## rhombohedral Sr3Y3Sn4B12H15 (R-3, no. 148)
ML-r²SCAN + spin-orbit coupling results
conduction spin splitting coefficient α: 0.0000 eV Å

## orthorhombic Rb2Pb2Te3 (Pnma, no. 62)
ML-r²SCAN + spin-orbit coupling results
conduction spin splitting coefficient α: 0.0000 eV Å

## cubic Sr3LiYS5 (Pa-3, no. 205)
ML-r²SCAN + spin-orbit coupling results
conduction spin splitting coefficient α: 0.0000 eV Å

## LaAsS3 (P21/m)
ML-r²SCAN + spin-orbit coupling results
conduction spin splitting coefficient α: 0.0000 eV Å

## Na2In2SeS3 (C2)
ML-r²SCAN + spin-orbit coupling results
conduction spin splitting coefficient α: 0.0883 eV Å

## monoclinic IrSI (P21/m, no. 11)
ML-r²SCAN + spin-orbit coupling results
conduction spin splitting coefficient α: 0.0000 eV Å

## triclinic C12H36Br8N6O2Zn3 (P-1, no. 2)
ML-r²SCAN + spin-orbit coupling results
conduction spin splitting coefficient α: 0.0000 eV Å

## orthorhombic SrScAuS3 (Cmcm, no. 63)
ML-r²SCAN + spin-orbit coupling results
conduction spin splitting coefficient α: 0.0000 eV Å

## ScMoN3 (Cmcm)
ML-r²SCAN + spin-orbit coupling results
conduction spin splitting coefficient α: 0.0000 eV Å

## tetragonal Cs2AgMg2F7 (I4/mmm, no. 139)
ML-r²SCAN + spin-orbit coupling results
conduction spin splitting coefficient α: 0.0000 eV Å

## BaLaGaTe5As (P-1)
ML-r²SCAN + spin-orbit coupling results
conduction spin splitting coefficient α: 0.0000 eV Å

## triclinic InRhS3 (P1, no. 1)
ML-r²SCAN + spin-orbit coupling results
conduction spin splitting coefficient α: 0.1078 eV Å

## tetragonal MgInAlSe4 (I-4, no. 82)
ML-r²SCAN + spin-orbit coupling results
conduction spin splitting coefficient α: 0.0644 eV Å

## orthorhombic SrYAgSe2Te (Cmcm, no. 63)
ML-r²SCAN + spin-orbit coupling results
conduction spin splitting coefficient α: 0.0000 eV Å

## monoclinic Na2Ta2Br3Cl9 (P21/c, no. 14)
ML-r²SCAN + spin-orbit coupling results
conduction spin splitting coefficient α: 0.0000 eV Å

## orthorhombic Cs2TlBr3 (Immm, no. 71)
ML-r²SCAN + spin-orbit coupling results
conduction spin splitting coefficient α: 0.0000 eV Å